Machine-learning estimates, not calculations

We ran ML-r²SCAN+rVV10 on rhombohedral InF3 (01-12) with a trigonal Er2O2Se (01-11) overlayer and found that its work of separation per unit area is 1.2 J m⁻².